Machine-learning estimates, not calculations

{"compound": "ZrNi3 (0001) (P6_3/mmc) with a PtSn2 (111) (Fm-3m) overlayer", "method": "ML-predicted r²SCAN+rVV10", "W_sep [J/m^2]": 2.37}
{"compound": "Ir (001)/C (111) (diamond type)", "method": "ML-predicted r²SCAN+rVV10", "remark": "this method failed its lab check", "W_sep [J/m^2]": 2.86}
{"compound": "GaN (111)A (F-43m) with a NaI (100) (Fm-3m) overlayer", "method": "ML-predicted r²SCAN+rVV10", "W_sep [J/m^2]": 0.61}
{"compound": "R-3m BaGeF6(11-20) on P-3m1 CaMg2Bi2(0001)", "method": "ML-predicted r²SCAN+rVV10", "W_sep [J/m^2]": 0.58}
{"compound": "La (001)/MnP-structured PdSi (111)", "method": "ML-predicted r²SCAN+rVV10", "remark": "this method has passed no lab check, and failed one on pairs that react", "W_sep [J/m^2]": 2.9}
{"compound": "P-3m1 Ta2C(01-11) on I-42m Cu2CdSiTe4(103)", "method": "ML-predicted r²SCAN+rVV10", "remark": "this method failed a lab check: work of separation", "W_sep [J/m^2]": 1.98}
{"compound": "CaGeN2 (001) (I-42d) with a Nb (100) (Im-3m) overlayer", "method": "ML-predicted r²SCAN+rVV10", "remark": "this method failed a lab check: work of separation", "W_sep [J/m^2]": 3.31}
{"compound": "ZnFe2O4 (100) (Fd-3m) with a PrOBr (001) (P4/nmm) overlayer", "method": "ML-predicted r²SCAN+rVV10", "W_sep [J/m^2]": 1.14}